Surrogate-model predictions for possibly hypothetical materials (not calculations).

VRh (space group P4/mmm), (201) surface | ML-DFT (r2SCAN) | isotropic surface stress f (tensile positive): 1.86 N/m